Machine-learning estimates, not calculations

| compound | symmetry | case | method | binding energy (positive if they attract) (Cu_i(+1) + Cu_i(+2) → Cu_i–Cu_i(+3)) [eV] |
|---|---|---|---|---|
| monoclinic HfO2 | P21/c | interstitial Cu next to interstitial Cu | estimated HSE06 | -0.09 |